crystal, method, remark, formation energy E_f [eV atom⁻¹]
TeSiOx glass (Te:Si = 68:32), ML-r2SCAN+rVV10, a learned potential made the glass, -1.7
Zn0.39In0.37Ga0.15Ge0.09O1.35 glass, ML-r2SCAN+rVV10, a learned potential made the glass, -1.7